Machine-learning estimates, not calculations

Calculations on a hexagonal SrP (10-10)/trigonal CaI₂ (0001) stack with estimated r²SCAN+rVV10 yield an ideal work of separation of 0.27 J m-2.
Calculations on a hcp Os (10-11)/SiO₂ (001) [P4₁2₁2] stack with estimated r²SCAN+rVV10 (remark: this method failed a lab check: work of separation) yield an ideal work of separation of 2.15 J m-2.